Within ML-r2SCAN+rVV10, P-3m1 AgScSe2(10-12) on Pmc21 ScAlN2(100) [wurtzite (11-20)] is found to have an interfacial dipole of 1.4 eV.